We used a machine-learned model to estimate what the named method would give for every value below; these are not calculations or measurements. Some random noise has been added.

Note that the ML-HSE06 binding energy (positive if they attract) (between neutral defects) for vanadium on Zn's site next to interstitial vanadium in zinc-blende ZnS (F-43m) is 2.5 eV.
ML-HSE06 association energy for neutral defects (energy cost of separating the pair) for Ru on B's site next to interstitial vanadium in BN (F-43m): 1.9 eV.
The E_bind (neutral pair from neutral constituents, isolated defects minus complex) for Mo on Ga's site next to interstitial Ta in zinc-blende GaSb (F-43m), according to ML-HSE06, is about 2.1 eV.
Property: pairing energy (> 0 is attractive) for neutral pair from neutral constituents; system: the Sc_{Ga}-Y_{Ga} complex in wurtzite GaN; ML-HSE06 value: 0.85 eV.
Applied to a vacancy of O next to Sn on La's site in hexagonal La2O3 (P-3m1), ML-HSE06 gives the E_bind (positive if bound) for neutral defects as 1.35 eV.
Within ML-HSE06, the association energy (energy released on pairing, with all species neutral) for the aluminum adatom in the first coordination shell of magnesium occupying one W site in WSe2 monolayer comes to 2.1 eV.
With ML-HSE06, the binding energy (positive if they attract) (between neutral defects) for Ca incorporated on the Ga sublattice neighboring Ni at an interstitial site in CuAu-type In0.5Ga0.5As (compositionally ordered alloy) is 0.88 eV.
The entry for a nearest-neighbor H_i–Hf_Ge pair in tetragonal GeO2 records the ML-HSE06 pairing energy for neutral pair from neutral constituents (isolated defects minus complex) as 1.1 eV.
